Estimates for ideal, clean interfaces

Li(110) coating on BaF2(110) by surrogate r²SCAN+rVV10 (remark: this method failed a lab check: a work of adhesion's change between two substrates) -> work of separation 0.62 J/m²
TaN(10-10) (P-6m2) deposited on ThSe(100) (Fm-3m) by surrogate r²SCAN+rVV10 -> work of separation 2.33 J/m²
C2/m NbAs2(20-1) on Fm-3m Al(100) by surrogate r²SCAN+rVV10 -> work of separation 1.89 J/m²
Ti5Al2C3(0001) (R-3m) deposited on PbSe(100) (Fm-3m) by surrogate r²SCAN+rVV10 (remark: this method failed a lab check: work of separation) -> work of separation 2.99 J/m²
Al2O3(100) (C2/m) deposited on AgLaOS(001) (P4/nmm) by surrogate r²SCAN+rVV10 -> work of separation 0.67 J/m²
Fe(110) coating on Ta2O5(111) by surrogate r²SCAN+rVV10 (remark: this method failed a lab check: a work of adhesion's change between two substrates) -> work of separation 1.55 J/m²
Rh(111) on Ga2O3(11−20) (corundum structure) by surrogate r²SCAN+rVV10 (remark: this method failed a lab check: a work of adhesion's change between two substrates) -> work of separation 1.75 J/m²
MgIn2S4(100) (Fd-3m) deposited on ZnAl2Se4(100) (I-4) by surrogate r²SCAN+rVV10 -> work of separation 0.2 J/m²
NiAl(110) coating on MoC(10−11) by surrogate r²SCAN+rVV10 (remark: this method has passed no lab check, and failed one on pairs that react) -> work of separation 3.18 J/m²
Zr5Ge3(10-10) (P6_3/mcm) deposited on Y2C3(110) (I-43d) by surrogate r²SCAN+rVV10 -> work of separation 2.77 J/m²
Mo3Ga(100) (Pm-3n) deposited on CdBr2(0001) (P6_3mc) [4H polytype] by surrogate r²SCAN+rVV10 (remark: this method failed a lab check: work of separation) -> work of separation 0.63 J/m²
Pbca HfO2(011) on P-3m1 Rb2PtC2(10-10) by surrogate r²SCAN+rVV10 -> work of separation 0.86 J/m²